Surrogate-model predictions

film of palladium monotelluride (10-10) on platinum(110)
functional: ML-predicted r2SCAN+rVV10
W_sep: 2.5 J/m2

film of HgIn(01-12) on silver oxide (100)
functional: ML-predicted r2SCAN+rVV10
remark: this method failed a lab check: work of separation
W_sep: 1.9 J/m2

film of sodium(110) on MoSi-terminated trimolybdenum silicide (001) (A15 type)
functional: ML-predicted r2SCAN+rVV10
remark: this method has passed no lab check, and failed one on pairs that react
W_sep: 1.5 J/m2

Fm-3m NbN(100) on Pm-3m PbTiO3(100)
functional: ML-predicted r2SCAN+rVV10
remark: this method failed a lab check: work of separation
W_sep: 1.6 J/m2

P6/mmm ZrB2(0001) on P-3m1 MgCl2(0001)
functional: ML-predicted r2SCAN+rVV10
remark: this method failed a lab check: work of separation
W_sep: 0.2 J/m2

R-3m NaHoS2(10-14) on P41212 SiO2(001)
functional: ML-predicted r2SCAN+rVV10
W_sep: 1.2 J/m2

film of tantalum phosphide (103) on NaErS2(10-14)
functional: ML-predicted r2SCAN+rVV10
remark: this method failed a lab check: work of separation
W_sep: 0.6 J/m2

film of vanadium(110) on PdCoO2(01−12) (delafossite type)
functional: ML-predicted r2SCAN+rVV10
remark: this method has passed no lab check, and failed one on pairs that react
W_sep: 4.3 J/m2